Estimates, from a fitted model

# ML-estimated electron effective mass [m₀]; ML-estimated Debye temperature [kelvin]; ML-estimated band gap [electron volts]; ML-estimated enthalpy of formation ΔH_f [eV per atom]; ML-estimated volume modulus [GPa]
ErZn3P3 | 0.50 357 0.86 -0.74 76
Na3LiMgSbP | 0.35 312 1.47 -0.61 28.5
Ca0.115Cd1.035In1.7Sn0.15O4 | 0.23 361 3.22 -1.80 156
CoI3 | 4.9 122 1.85 -0.26 14.0
Br3I11Sn2 | 0.48 103 1.21 -0.33 9.9
OI | 0.9 148 2.46 -0.22 14.6
ScN0.94O0.06 (Fm-3m) | 0.30 838 1.32 -2.20 219
CeSc2InS6 | 4.7 316 1.20 -1.88 76
As7ErZn9 | 0.17 280 0.75 -0.41 68
Si2O | 0.50 527 1.32 -1.06 66
V1.8Ga0.2O5 (Pmmn) | 3.2 445 2.09 -2.31 70
GaNa3O4Rb2 | 0.42 324 3.81 -1.78 48.1
Tl3SbSe3 | 0.33 107 1.26 -0.35 19.2
NdZn2FeO5 | 5.7 438 2.16 -2.30 145
NaAlTe1.6S0.4 | 0.36 190 2.64 -0.95 26.9
Sr0.92La0.08SnO3 | 0.37 503 4.48 -2.64 163
CSe2 | 1.4 107 3.09 0.55 5.8
BiTeF | 0.23 151 0.70 -1.13 35.5
BeAs2 | 0.46 417 1.22 -0.25 71
Ag2Se0.2S0.8 | 0.26 155 0.76 -0.12 63
RbNbSi3O9 | 4.5 479 4.74 -2.98 68
Tl2Cr5FeS10 | 4.5 287 0.85 -0.79 65
Ca3Al2W3I2O14 | 2.4 312 3.29 -2.68 55
Cd1.0925Ni0.0575In1.7Sn0.15O4 | 0.22 363 3.14 -1.74 158